Estimated by a model fitted to DFT

- α-Al2O3, Be_Al-Cu_i complex: estimated HSE06 (remark: shallow levels aren't counted) energy of the 0/-2 transition below the conduction band bottom 0.47 eV